Within ML-r2SCAN+U and HSE06, CoSiO3 orthopyroxene is found to have a total (electronic + ionic) dielectric constant of 7.6. Within ML-r2SCAN and HSE06, orthorhombic Cu2Ga2O5 (copper gallium oxide) [Pna21] is found to have a total (electronic + ionic) dielectric constant of 10.6. Cd2OS [Cm] was studied in ML-DFT-r2SCAN, where its total (electronic + ionic) dielectric constant equals 11.2. triclinic MoO(SeO3)·H2O [P-1] was studied in ML-r2SCAN+U+rVV10 and HSE06, where its total (electronic + ionic) dielectric constant equals 9.0.